Estimated by a model fitted to DFT

surrogate r2SCAN+rVV10 predicts that P6₃/mmc Ta₂GaC(0001) deposited on Pnma Sr₂Si(100) (remark: this method failed a lab check: work of separation) has a work of separation (WoS) of 1.43 J m-2. surrogate r2SCAN+rVV10 predicts that P63/mmc Ti(0001) on R-3m NaHF2(11-20) (remark: this method failed a lab check: work of separation) has a work of separation (WoS) of 0.91 J m-2. surrogate r2SCAN+rVV10 predicts that Im-3m Mo(100) on C2/m Lu2Si2O7(010) (remark: this method failed a lab check: work of separation) has a work of separation (WoS) of 1.9 J m-2. surrogate r2SCAN+rVV10 predicts that I4/mcm Co2B(101) on F-43m AlAs(111)B (remark: this method failed a lab check: work of separation) has a work of separation (WoS) of 2.43 J m-2. surrogate r2SCAN+rVV10 predicts that R-3m B(01-12) deposited on R3m Ga₃PO₇(11-20) has a work of separation (WoS) of 3.74 J m-2. surrogate r2SCAN+rVV10 gives Cmcm ZrSi(001) deposited on I4/mcm Ta₅Si₃(101) a work of separation (WoS) of 4.45 J m-2. surrogate r2SCAN+rVV10 gives R32 Ni₃Se₂(10-11) deposited on Fm-3m Th(111) a work of separation (WoS) of 2.71 J m-2. surrogate r2SCAN+rVV10 gives I4/mcm Fe₂B(001) deposited on Fm-3m ZrN(100) a work of separation (WoS) of 2.64 J m-2. surrogate r2SCAN+rVV10 predicts that P4/nmm NaMgAs(101) on P-62m SrP(10-10) has a work of separation (WoS) of 0.89 J m-2. surrogate r2SCAN+rVV10 predicts that Im-3m Fe(110) deposited on Pm-3m Sc₃InN(110) has a work of separation (WoS) of 2.54 J m-2. surrogate r2SCAN+rVV10 predicts that P2₁2₁2₁ As₂O₅(100) deposited on F-43m AlSb(100) has a work of separation (WoS) of 2.82 J m-2. surrogate r2SCAN+rVV10 predicts that Li(110) on ZrO2(001) (tetragonal zirconia structure) (remark: this method failed a lab check: a work of adhesion's change between two substrates) has an interfacial cleavage energy of 1.42 J m-2. surrogate r2SCAN+rVV10 predicts that Fddd TiGe₂(111) deposited on Fm-3m Co(110) has a work of separation (WoS) of 3.63 J m-2. surrogate r2SCAN+rVV10 predicts that Fd-3m LaRh2(111) on R-3m Ca2Pt3O8(0001) (remark: this method failed a lab check: work of separation) has a work of separation (WoS) of 2.32 J m-2. surrogate r2SCAN+rVV10 gives Pm-3m TbZn(110) deposited on I4₁/amd TbVO₄(110) (remark: this method failed a lab check: work of separation) a work of separation (WoS) of 1.69 J m-2. surrogate r2SCAN+rVV10 predicts that Pm-3m AuZn(110) deposited on P6₃/mmc C(0001) has a work of separation (WoS) of 0.44 J m-2. surrogate r2SCAN+rVV10 predicts that P4/mmm TiAl(110) deposited on Pm-3m LaAlO₃(110) (remark: this method failed a lab check: work of separation) has a work of separation (WoS) of 1.56 J m-2. surrogate r2SCAN+rVV10 gives Pnma LaYO₃(001) deposited on P31c Ge₃N₄(10-10) a work of separation (WoS) of 2.18 J m-2. surrogate r2SCAN+rVV10 predicts that P4/nmm NaMgAs(001) deposited on F-43m NbRuSb(100) has a work of separation (WoS) of 1.11 J m-2. surrogate r2SCAN+rVV10 gives P4/mmm TiAl(101) deposited on Cmcm ZrSi₂(001) a work of separation (WoS) of 3.11 J m-2. surrogate r2SCAN+rVV10 predicts that P21/m TaSe3(001) on Pnma GdScO3(110) (remark: this method failed a lab check: work of separation) has a work of separation (WoS) of 0.74 J m-2. surrogate r2SCAN+rVV10 gives Fm-3m YN(100) deposited on Pm-3m Sr₃BiN(100) a work of separation (WoS) of 0.7 J m-2. surrogate r2SCAN+rVV10 predicts that Im-3m Na(110) deposited on I4/m Nb₂₁S₈(110) has a work of separation (WoS) of 1.2 J m-2. surrogate r2SCAN+rVV10 predicts that the Si-terminated La₂SiO₅(010) (X1 oxyorthosilicate structure)–Au(001) interface (remark: this method failed a lab check: a work of adhesion's change between two substrates) has an interfacial cleavage energy of 0.71 J m-2. surrogate r2SCAN+rVV10 gives Cmcm TiSi₂(021) deposited on Cmmm Ta₅B₆(111) a work of separation (WoS) of 3.3 J m-2. surrogate r2SCAN+rVV10 predicts that Pnma NiSi(111) deposited on Pnnm CaCl₂(010) (remark: this method failed a lab check: work of separation) has a work of separation (WoS) of 0.71 J m-2. surrogate r2SCAN+rVV10 gives Pm-3m HoTl(110) deposited on Fm-3m TaC(100) a work of separation (WoS) of 2.12 J m-2. surrogate r2SCAN+rVV10 gives Im-3m V(110) on Fm-3m LaMg3(100) a work of separation (WoS) of 2.54 J m-2. surrogate r2SCAN+rVV10 gives P4/mmm NbIr(100) deposited on Cmcm CaAg(010) a work of separation (WoS) of 2.99 J m-2. surrogate r2SCAN+rVV10 gives Pm-3m NdCd(110) deposited on Fm-3m CoSi₂(111) a work of separation (WoS) of 2.75 J m-2. surrogate r2SCAN+rVV10 gives Pm-3m VTc(111) deposited on P4₂/nmc HfO₂(101) (remark: this method failed a lab check: work of separation) a work of separation (WoS) of 2.1 J m-2. surrogate r2SCAN+rVV10 predicts that F-43m DyNiSb(100) deposited on P2₁2₁2₁ BeO₂H₂(001) has a work of separation (WoS) of 1.02 J m-2.